Neural-network predictions for possibly hypothetical materials.

With ML-r2SCAN, we obtain for O6RbSbW in Ima2 a maximum longitudinal phonon frequency at the Gamma point of 937 cm^-1.
Calculations on Cd2FeO6Ta in R3 with ML-r²SCAN+U yield a maximum longitudinal phonon frequency at the Gamma point of 758 cm^-1.